Q: What does ML-DD-RSH-CAM with spin-orbit coupling give for BaSrHf2Sn2S10 [P21, No. 4]?
A: The estimated E_gap is 2.29 eV.

Task: estimate the ML-r2SCAN+rVV10 result for Ge14H20Cl4N2O4U [P-1].
Answer: estimated E_gap 1.26 eV

Q: What does ML-r2SCAN with HSE06 band edges give for antisite selenium on the zinc sublattice (Se_Zn) in Zn5SeTe4 [I-4m2, No. 119] (remark: further charges may be stable)?
A: The (0/-) level relative to the valence band maximum is 1.37 eV.

Task: estimate the ML-DFT (r2SCAN) result for Ti2Ni2Ge9 [Imm2, No. 44].
Answer: shear modulus μ 61 GPa

Q: What does ML-r2SCAN with HSE06 band edges give for a substitutional nitrogen impurity at the oxygen site (N_O) in LaNdO3 [Pnma, No. 62] (remark: further charges may be stable; 4f levels left out)?
A: The (0/-) level relative to the valence band maximum is 2.18 eV.

Task: estimate the ML-DFT (r2SCAN) result for the (100) surface of EuGaHg3Pd3 [Pmmm].
Answer: vacuum work function 3.95 eV

Task: estimate the ML-r2SCAN+rVV10 result for FeZnAl2Sb2Te2 [R3m, No. 160].
Answer: B0 56 GPa

Task: estimate the ML-hybrid DFT (HSE06) result for a substitutional nitrogen impurity at the oxygen site (N_O) in CsK2Ho(PO4)2 [P-3m1, No. 164] (remark: further charges may be stable; 4f levels left out).
Answer: (+/0) level relative to the valence band maximum 1.20 eV

Q: What does ML-DFT (r2SCAN) give for glassy N68Zr32 (mass density 2.725 g cm⁻³) (remark: a learned potential made the glass)?
A: The static relative permittivity is 24.5.

Q: What does ML-r2SCAN+rVV10 give for Fe3Hg2B5Se11 [P63/mmc, No. 194]?
A: The B0 is 36.0 GPa.

Q: What does ML-DFT (r2SCAN) give for a (1 0 0) slab of Au2Se [P4/nmm, No. 129]?
A: The vacuum work function is 5.19 eV.

Task: estimate the ML-r2SCAN with HSE06 band edges result for Sc vacancy in ScIn3P4 [P-43m] (in the growth that favours it most) (remark: further charges may be stable).
Answer: formation energy with the Fermi level at midgap 2.70 eV

Task: estimate the ML-DFT (r2SCAN) result for glassy Se89Si5Ge3Te3 (remark: a learned potential made the glass).
Answer: static relative permittivity 8.3

Q: What does ML-r2SCAN and r2SCAN+rVV10 give for Rb3AuO [P63/mmc]?
A: The optical dielectric constant is 3.86.

Q: What does ML-r2SCAN on a learned potential's paths give for germanium diffusion via vacancies in Ti2Ge3Si [Pmma, No. 51] (path: the easiest)?
A: The migration energy is 0.34 eV.

Task: estimate the ML-HSE06+D3 result for Na3As [P63/mmc, No. 194].
Answer: estimated E_gap 0.80 eV